Machine-learning estimates, not calculations

| Formula | Theory | Remark | Ideal work of separation [J m-2] |
|---|---|---|---|
| film of TiB(101) on MgTe(10-10) | ML-estimated r2SCAN+rVV10 | this method failed a lab check: work of separation | 1.75 |
| film of BAs(110) on tetragonal BaTiO3(210) | ML-estimated r2SCAN+rVV10 | - | 0.94 |
| film of Na3Sb(10-10) on GdGaO3(110) | ML-estimated r2SCAN+rVV10 | - | 0.99 |
| Pmmn TaNi3(001) on P4mm PbTiO3(100) | ML-estimated r2SCAN+rVV10 | this method failed a lab check: work of separation | 1.86 |